Estimates from a network trained on simulations (not simulated directly):

[an ML model of a dielectric-dependent hybrid + SOC] PbTiO₃/KSb₀.₅Nb₀.₅O₃ (substrate: SrZrO₃(001)) (remark: this method failed a lab check): CBO (second layer − the first layer) = 0.44 eV
[an ML model of a dielectric-dependent hybrid + SOC] NaNbO3/Ba0.5Pb0.5TiO3 on SrHfO3(001) (remark: this method failed a lab check): CBO (second layer − the first layer) = 0.13 eV
[an ML model of a dielectric-dependent hybrid + SOC] β-AlIn0.25Ga0.75O3/β-Al1.5In0.25Ga0.25O3 on β-Ga2O3(001) (remark: this method failed a lab check): CBO (second layer − the first layer) = 0.33 eV
[an ML model of a dielectric-dependent hybrid + SOC] BaTiO₃/PbTiO₃ (substrate: NaTaO₃(001)) (remark: this method failed a lab check): CBO (second layer − the first layer) = 0.08 eV
[an ML model of a dielectric-dependent hybrid + SOC] SrSn₀.₅Zr₀.₅O₃/LaScO₃ (substrate: AgNbO₃(001)) (remark: this method failed a lab check): CBO (second layer − the first layer) = 0.07 eV
[an ML model of a dielectric-dependent hybrid + SOC] Sr0.5Ca0.5SnO3/CaTiO3 on LaScO3(001) (remark: this method failed a lab check): CBO (second layer − the first layer) = -0.03 eV
[an ML model of a dielectric-dependent hybrid + SOC] PbSnO3/Sr0.5Pb0.5TiO3 on CaTiO3(001) (remark: this method failed a lab check): CBO (second layer − the first layer) = -0.18 eV
[an ML model of a dielectric-dependent hybrid + SOC] YLuO3/KTaO3 on YLuO3(001) (remark: this method failed a lab check): CBO (second layer − the first layer) = -2.96 eV
[an ML model of a dielectric-dependent hybrid + SOC] KNbO₃/Ba₀.₅Sr₀.₅Hf₀.₂₅Ti₀.₇₅O₃ (substrate: BaSn₀.₅Ti₀.₅O₃(001)) (remark: this method failed a lab check): CBO (second layer − the first layer) = 0.57 eV
[an ML model of a dielectric-dependent hybrid + SOC] β-Ga₁.₅In₀.₅O₃/β-Al₀.₇₅In₀.₅Ga₀.₇₅O₃ (substrate: β-Al₀.₂₅Ga₁.₇₅O₃(001)) (remark: this method failed a lab check): CBO (second layer − the first layer) = 0.38 eV
[an ML model of a dielectric-dependent hybrid + SOC] LaIn₀.₇₅Sc₀.₂₅O₃/SrZrO₃ (substrate: LaSc₀.₂₅In₀.₇₅O₃(001)) (remark: this method failed a lab check): CBO (second layer − the first layer) = -0.16 eV
[an ML model of a dielectric-dependent hybrid + SOC] YScO₃/BaTiO₃ (substrate: BaSnO₃(001)) (remark: this method failed a lab check): CBO (second layer − the first layer) = -2.87 eV
[an ML model of a dielectric-dependent hybrid + SOC] KTaO₃/Sr₀.₅Pb₀.₅Hf₀.₇₅Ge₀.₂₅O₃ (substrate: LaAl₀.₅Y₀.₅O₃(001)) (remark: this method failed a lab check): CBO (second layer − the first layer) = 1.41 eV
[an ML model of a dielectric-dependent hybrid + SOC] CaGe₀.₅Ti₀.₅O₃/Ag₀.₅K₀.₅TaO₃ (substrate: LaIn₀.₅Al₀.₅O₃(001)) (remark: this method failed a lab check): CBO (second layer − the first layer) = -0.76 eV
[an ML model of a dielectric-dependent hybrid + SOC] Y₀.₅Bi₀.₅Sc₀.₅In₀.₅O₃/KTaO₃ (substrate: PbSnO₃(001)) (remark: this method failed a lab check): CBO (second layer − the first layer) = -1.24 eV
[an ML model of a dielectric-dependent hybrid + SOC] Ba₀.₅Ca₀.₅Zr₀.₂₅Sn₀.₇₅O₃/BaSnO₃ (substrate: SrSn₀.₅Ti₀.₅O₃(001)) (remark: this method failed a lab check): CBO (second layer − the first layer) = -1.78 eV